compound	functional	remark	Φm,eff [eV]
largely disordered BeZr on amorphous Al2O3	ML-r²SCAN	a learned potential made the glass; this method failed a lab check	3.58
crystalline W3TaN4 on a-Al2O3, with 7 O/nm² at the interface	ML-r²SCAN	a learned potential made the glass; this method failed a lab check	5.59
MoTa on a-ZrO2	ML-r²SCAN	a learned potential made the glass; this method failed a lab check	3.97
VAu on amorphous Al2O3	ML-r²SCAN	a learned potential made the glass; this method failed a lab check	4.43